However they are worded, all statements below give machine-learned estimates of the named method's results, not calculations or measurements. Some random noise has been added.

For an interface between AuAl2 and Si(001) containing In at a site normally held by Si (remark: an idealized interface), the solute segregation energy (energy with the dopant at its preferred interface site less that with it in the semiconductor) at the surrogate r²SCAN level of theory is -1.79 eV.
Applied to the Ni5Ga3/Si(111) interface with one Mo atom in an interstitial position (remark: an idealized interface), surrogate r²SCAN gives the segregation energy (minimum dopant energy over interface sites minus its energy within the semiconductor) as -2.40 eV.
Density functional theory with surrogate r²SCAN puts the interfacial segregation energy for one Cl atom in an interstitial position at the interface of Ge(110) with an overlayer of Er3Si5 (AlB2 type with ordered vacancies) (remark: an idealized interface) at -5.36 eV.
The surrogate r²SCAN data give the minimum segregation energy (interface minus semiconductor interior, at the most favourable site) for a single Cl interstitial at the buried interface of SiO1.22N0.52-covered Si(001) (remark: an idealized interface; a learned potential made the glass) as -4.56 eV.
As for a single B atom replacing Si placed at the PdSi (MnP type)-on-SiGe(110) interface (remark: an idealized interface), the interfacial dopant segregation energy with surrogate r²SCAN comes out at about -0.2 eV.
The entry for one B atom in place of a host Si atom at the interface of Si(110) with an overlayer of HfZn2 (remark: an idealized interface) records the surrogate r²SCAN best-site segregation energy (interface minus semiconductor interior) as about -1.08 eV.
We report the surrogate r²SCAN segregation energy (best interface site versus semiconductor bulk, negative values favour pile-up) for P on the Si sublattice at the buried interface of Mo3Ge (A15)-covered Si(110) (remark: an idealized interface) as -0.9 eV.
Based on surrogate r²SCAN, the interface segregation energy (lowest-energy interface site minus semiconductor bulk site) for the Na_i defect at the interface of GdSi (FeB type) on Ge(001) (remark: an idealized interface) is estimated at about -1.8 eV.
Surrogate r²SCAN puts the segregation energy per atom (most stable interface position minus a position inside the semiconductor) for Yb3Ge5 on Si(111) with the Al interstitial at the interface (remark: an idealized interface) at -1.75 eV.
The bulk-to-interface transfer energy (dopant energy at the best interface site minus that in the semiconductor) for an interface between IrO2 (rutile type) and Si(111) containing a single Au interstitial (remark: an idealized interface), according to surrogate r²SCAN, is about -3.15 eV.
If you need the segregation energy for an extra H atom between lattice sites located at the Ge(001)/ScCu2Ga (relaxed from COD 1524876) boundary (remark: an idealized interface), surrogate r²SCAN gives -0.83 eV.
Using surrogate r²SCAN, we find that the segregation energy (final minus initial energy as the dopant leaves the semiconductor interior for the best interface site) for substitutional Ga on the Si site in the interfacial region of Pt2Si/Si(110) (remark: an idealized interface) is about -0.7 eV.
We report the surrogate r²SCAN bulk-to-interface transfer energy (dopant energy at the best interface site minus that in the semiconductor) for the CaPb3/Si(001) heterointerface hosting the Ga_Si substitutional defect (remark: an idealized interface) as -0.56 eV.
For reference, the surrogate r²SCAN interface segregation energy for the B_i defect at the buried interface of WSi2-covered Si(001) (remark: an idealized interface) is -3.38 eV.
[surrogate r²SCAN] The interfacial segregation energy (energy at the preferred interface site, taking the semiconductor interior as zero) for a substitutional P atom at the interface of alpha-FeSi2 (tetragonal) on SiGe(001) (remark: an idealized interface) is about -1.2 eV.
With surrogate r²SCAN, the solute segregation energy (energy with the dopant at its preferred interface site less that with it in the semiconductor) for the As_Si substitutional defect at the interface of PtSi on SiGe(110) (remark: an idealized interface) is -0.38 eV.
At the surrogate r²SCAN level, the segregation energy (final minus initial energy as the dopant leaves the semiconductor interior for the best interface site) for Sn on a host lattice site at the Si(110) face beneath a layer of Ca (remark: an idealized interface) is -0.6 eV.
